Read every value below as a machine-learned estimate of what the stated method would give, not as a calculation or measurement. Some random noise has been added.

What does surrogate HSE06 give for the pair binding strength (energy by which the neutral pair lies below its separate neutral constituents) of Se substituting for Mo in the first coordination shell of an adsorbed Mo atom in monolayer MoTe2? 2.4 eV.
For reference, the surrogate HSE06 defect binding energy (pair and separate parts all uncharged, positive means bound) for the Ge vacancy directly beside Pd on the Si sublattice in SiGe (F-43m) is 2.09 eV.
What does surrogate HSE06 give for the pair binding energy (energy of the isolated neutral defects minus that of the neutral pair) of a defect pair in SiGe, ordered as zinc blende (the real alloy is random) with S occupying one Ge site next to Pt at an interstitial site? 1.42 eV.
If surrogate r2SCAN+rVV10 is used for the Rh(111)/orthorhombic perovskite-type LaScO3(001) interface with O at 1/4 monolayer coverage (remark: this method failed a lab check: a work of adhesion's change between two substrates), the resulting interfacial work of separation is 1.8 J/m2.
For the Co(0001)/quartz-type SiO2(0001) boundary decorated with 1/3 ML of N (remark: not checked against measurements), the interfacial work of separation (both surfaces relaxed, impurity retained by the one that binds it more strongly) expected from surrogate r2SCAN is about 0.0 J/m².
Entry for the Co_i defect immediately neighbouring one Ag atom in an interstitial position in SiGe, ordered as zinc blende (the real alloy is random): surrogate HSE06 binding energy (energy released when two neutral defects form a neutral pair) = about 1.0 eV.
Note that the surrogate r2SCAN relaxed interfacial work of separation for an overlayer of Al(111) on MgB-ended aluminium diboride-type MgB2(10-14) with 1.1e15 atoms/cm² of F at the buried interface (remark: not checked against measurements) is 0.6 J/m2.
